Task: estimate the ML-r2SCAN+rVV10 with HSE06 band edges result for the Na$_{2}$HgO$_{2}$(001)/Cu$_{2}$HgSiTe$_{4}$(001) heterojunction.
Answer: hole barrier from Na$_{2}$HgO$_{2}$ into Cu$_{2}$HgSiTe$_{4}$ -1.20 eV

Task: estimate the ML-r2SCAN+rVV10 with HSE06 band edges result for the PtS$_{2}$(0001)/BaF$_{2}$(111) heterojunction.
Answer: hole barrier from PtS$_{2}$ into BaF$_{2}$ 3.20 eV

Task: estimate the ML-r2SCAN+rVV10 with HSE06 band edges result for the BaB$_{2}$Se$_{6}$(001)/ZnSnSb$_{2}$(110) heterojunction.
Answer: hole barrier from BaB$_{2}$Se$_{6}$ into ZnSnSb$_{2}$ -1.44 eV

Task: estimate the ML-r2SCAN+rVV10 with HSE06 band edges result for the CaTe(100)/SiC$_{2}$N$_{4}$(100) heterojunction.
Answer: hole barrier from CaTe into SiC$_{2}$N$_{4}$ 1.94 eV

Q: What does ML-r2SCAN+rVV10 with HSE06 band edges give for the ZnO(10$\bar{1}$0)/CdTe(100) heterojunction, lattice match 2?
A: The hole barrier from ZnO into CdTe is -1.64 eV.

Task: estimate the ML-r2SCAN+rVV10 with HSE06 band edges result for the cubic SrZrO$_{3}$(110)/ScAuSn(110) heterojunction.
Answer: hole barrier from SrZrO$_{3}$ into ScAuSn -4.11 eV

Q: What does ML-r2SCAN+rVV10 with HSE06 band edges give for the YSF(0001)/hexagonal MoTe$_{2}$(0001) heterojunction, lattice match 2?
A: The hole barrier from YSF into MoTe$_{2}$ is -1.56 eV.

Q: What does ML-r2SCAN+rVV10 with HSE06 band edges give for Fm-3m Li3Sb(100) on I-42d CuGaS2(110), fit 2?
A: The hole barrier from Li$_{3}$Sb into CuGaS$_{2}$ is 1.25 eV.

Task: estimate the ML-r2SCAN+rVV10 with HSE06 band edges result for the cubic La$_{2}$O$_{3}$(110)/NaInS$_{2}$(10$\bar{1}$4) heterojunction, lattice match 2.
Answer: hole barrier from La$_{2}$O$_{3}$ into NaInS$_{2}$ -1.00 eV

Task: estimate the ML-r2SCAN+rVV10 with HSE06 band edges result for the K$_{2}$SnCl$_{6}$(100)/HfO$_{2}$(011) (Pbca) heterojunction.
Answer: hole barrier from K$_{2}$SnCl$_{6}$ into HfO$_{2}$ -0.67 eV

Q: What does ML-r2SCAN+rVV10 with HSE06 band edges give for Fm-3m RbBr(100) on Immm CsS(011)?
A: The hole barrier from RbBr into CsS is -2.54 eV.

Task: estimate the ML-r2SCAN+rVV10 with HSE06 band edges result for the Ag$_{2}$O$_{3}$(010)/hexagonal ZnS(10$\bar{1}$0) [4H polytype] heterojunction, lattice match 3.
Answer: hole barrier from Ag$_{2}$O$_{3}$ into ZnS -0.51 eV

Q: What does ML-r2SCAN+rVV10 with HSE06 band edges give for the Cu$_{2}$HgGeS$_{4}$(001)/NaErS$_{2}$(0001) heterojunction (remark: 4f levels left out)?
A: The hole barrier from Cu$_{2}$HgGeS$_{4}$ into NaErS$_{2}$ is 0.19 eV.

Task: estimate the ML-r2SCAN+rVV10 with HSE06 band edges result for the SnO$_{2}$(100)/NiCl$_{2}$(0001) heterojunction, lattice match 2.
Answer: hole barrier from SnO$_{2}$ into NiCl$_{2}$ -1.04 eV

Task: estimate the ML-r2SCAN+rVV10 with HSE06 band edges result for the ScPdSb(110)/rhombohedral Al$_{2}$O$_{3}$(11$\bar{2}$3) heterojunction, lattice match 3.
Answer: hole barrier from ScPdSb into Al$_{2}$O$_{3}$ 4.61 eV

Q: What does ML-r2SCAN+rVV10 with HSE06 band edges give for the ZnSe(110)/Cu$_{2}$CdSiS$_{4}$(010) heterojunction?
A: The hole barrier from ZnSe into Cu$_{2}$CdSiS$_{4}$ is -0.13 eV.

Task: estimate the ML-r2SCAN+rVV10 with HSE06 band edges result for P-31m SrSb2O6(10-12) on I4/mmm K2HgO2(001).
Answer: hole barrier from SrSb$_{2}$O$_{6}$ into K$_{2}$HgO$_{2}$ -2.42 eV

Task: estimate the ML-r2SCAN+rVV10 with HSE06 band edges result for the Bi$_{2}$Se$_{3}$(0001)/AgGaTe$_{2}$(101) heterojunction.
Answer: hole barrier from Bi$_{2}$Se$_{3}$ into AgGaTe$_{2}$ -0.76 eV

Task: estimate the ML-r2SCAN+rVV10 with HSE06 band edges result for the NaInS$_{2}$(10$\bar{1}$4)/Bi$_{2}$Al$_{4}$O$_{9}$(100) heterojunction.
Answer: hole barrier from NaInS$_{2}$ into Bi$_{2}$Al$_{4}$O$_{9}$ 0.32 eV

Task: estimate the ML-r2SCAN+rVV10 with HSE06 band edges result for C2/c BeP2(11-1) on Pnnm RuSb2(010).
Answer: hole barrier from BeP$_{2}$ into RuSb$_{2}$ 0.01 eV

Q: What does ML-r2SCAN+rVV10 with HSE06 band edges give for the RbGeI$_{3}$(100)/Bi$_{2}$TeO$_{6}$(010) heterojunction?
A: The hole barrier from RbGeI$_{3}$ into Bi$_{2}$TeO$_{6}$ is 3.18 eV.

Q: What does ML-r2SCAN+rVV10 with HSE06 band edges give for the SrS(100)/CuGaSe$_{2}$(110) heterojunction, lattice match 3?
A: The hole barrier from SrS into CuGaSe$_{2}$ is -1.10 eV.

Q: What does ML-r2SCAN+rVV10 with HSE06 band edges give for the MgBr$_{2}$(0001)/CsPbF$_{3}$(100) heterojunction?
A: The hole barrier from MgBr$_{2}$ into CsPbF$_{3}$ is -3.40 eV.

Q: What does ML-r2SCAN+rVV10 with HSE06 band edges give for the TmN(100)/ZnSiO$_{3}$(110) heterojunction (remark: 4f levels left out)?
A: The hole barrier from TmN into ZnSiO$_{3}$ is 3.66 eV.

Q: What does ML-r2SCAN+rVV10 with HSE06 band edges give for P21/c La2Si2O7(011) on P63/mmc MoTe2(0001)?
A: The hole barrier from La$_{2}$Si$_{2}$O$_{7}$ into MoTe$_{2}$ is -0.86 eV.

Task: estimate the ML-r2SCAN+rVV10 with HSE06 band edges result for the BaZrO$_{3}$(110)/LaP(100) heterojunction, lattice match 2.
Answer: hole barrier from BaZrO$_{3}$ into LaP -3.48 eV

Task: estimate the ML-r2SCAN+rVV10 with HSE06 band edges result for the GdTaO$_{4}$(010)/SnO$_{2}$(100) heterojunction, lattice match 2 (remark: 4f levels left out).
Answer: hole barrier from GdTaO$_{4}$ into SnO$_{2}$ 0.22 eV

Q: What does ML-r2SCAN+rVV10 with HSE06 band edges give for the Na$_{3}$AgO$_{2}$(110)/ZnTe(110) heterojunction?
A: The hole barrier from Na$_{3}$AgO$_{2}$ into ZnTe is -0.19 eV.

Task: estimate the ML-r2SCAN+rVV10 with HSE06 band edges result for the Sr$_{3}$Sn$_{2}$O$_{7}$(100)/SrMg$_{2}$Sb$_{2}$(10$\bar{1}$1) heterojunction.
Answer: hole barrier from Sr$_{3}$Sn$_{2}$O$_{7}$ into SrMg$_{2}$Sb$_{2}$ -3.45 eV

Task: estimate the ML-r2SCAN+rVV10 with HSE06 band edges result for the CaO(100)/Cu$_{2}$O(110) heterojunction.
Answer: hole barrier from CaO into Cu$_{2}$O -1.59 eV

Q: What does ML-r2SCAN+rVV10 with HSE06 band edges give for the CaGeN$_{2}$(110)/SrTiO$_{3}$(110) heterojunction?
A: The hole barrier from CaGeN$_{2}$ into SrTiO$_{3}$ is 2.01 eV.

Q: What does ML-r2SCAN+rVV10 with HSE06 band edges give for the Ar(100)/CuGaS$_{2}$(110) heterojunction?
A: The hole barrier from Ar into CuGaS$_{2}$ is -5.13 eV.